Crystal & Space group & Method & Predicted band gap [eV] \\
\hline
Tl2NiTe3S & P-1 & ML-HSE06 hybrid DFT & 0.22 \\